Machine-learning estimates, not calculations

{"compound": "Mo", "space_group": "Im-3m", "system": "Zn migration by the vacancy mechanism, bcc, on Mo's site, paired with a vacancy of Mo", "method": "ML-estimated r2SCAN", "migration barrier [eV]": 1.51}